Compound  Symmetry  Functional  Spin splitting ΔE<sub>VB</sub> [meV]
tetragonal Ce<sub>2</sub>K<sub>2</sub>O<sub>2</sub>S<sub>3</sub>  I4cm  ML-r²SCAN + SOC  0.0
Sc2PH2Br  P-3m1  ML-r²SCAN + SOC  0.0
monoclinic C<sub>15</sub>H<sub>12</sub>FNO  P2<sub>1</sub>  ML-r²SCAN + SOC  0.0
monoclinic CsSb  P2<sub>1</sub>/c  ML-r²SCAN + SOC  0.0
rhombohedral C<sub>2</sub>CaCs<sub>2</sub>S<sub>6</sub>  R-3m  ML-r²SCAN + SOC  0.0
GaNbF6  P312  ML-r²SCAN + SOC  0.1
PdTeO4  C2/c  ML-r²SCAN + SOC  0.0
rhombohedral C<sub>4</sub>CuGa<sub>3</sub>N<sub>4</sub>  R3c  ML-r²SCAN + SOC  0.1
monoclinic Al<sub>3</sub>Li<sub>7</sub>O<sub>8</sub>  Cm  ML-r²SCAN + SOC  0.0
orthorhombic CaMgO<sub>2</sub>  Pmmn  ML-r²SCAN + SOC  0.0
triclinic Ge<sub>12</sub>H<sub>18</sub>N<sub>2</sub>Zn  P-1  ML-r²SCAN + SOC  0.0
monoclinic AgAsK<sub>2</sub>O<sub>4</sub>  P2<sub>1</sub>/m  ML-r²SCAN + SOC  0.0
triclinic Ag<sub>2</sub>Cs<sub>2</sub>Rb<sub>2</sub>S<sub>8</sub>TaV  P-1  ML-r²SCAN + SOC  0.0
monoclinic C<sub>17</sub>H<sub>17</sub>AuO  P2<sub>1</sub>  ML-r²SCAN + SOC  4.3
monoclinic HfO<sub>5</sub>Te  C2/c  ML-r²SCAN + SOC  0.0
monoclinic B<sub>2</sub>GeO<sub>6</sub>Sr  C2/c  ML-r²SCAN + SOC  0.0
K2Zn6O7  P42/mnm  ML-r²SCAN + SOC  0.0
orthorhombic InPSi  Imm2  ML-r²SCAN + SOC  0.1
triclinic Cu<sub>2</sub>Dy<sub>2</sub>S<sub>15</sub>SnY<sub>6</sub>  P-1  ML-r²SCAN + SOC  0.0
monoclinic N<sub>2</sub>O<sub>2</sub>WZr  P2<sub>1</sub>  ML-r²SCAN + SOC  3.8
monoclinic GaN<sub>3</sub>Zn<sub>3</sub>  Cm  ML-r²SCAN + SOC  0.1
tetragonal Ca<sub>3</sub>O<sub>7</sub>Ti<sub>2</sub>  I4/mmm  ML-r²SCAN + SOC  0.0
tetragonal Ba<sub>5</sub>In<sub>3</sub>LiMg<sub>2</sub>Sb<sub>10</sub>  P4  ML-r²SCAN + SOC  0.1
monoclinic BaO<sub>9</sub>RbScSi<sub>3</sub>  P2<sub>1</sub>/c  ML-r²SCAN + SOC  0.0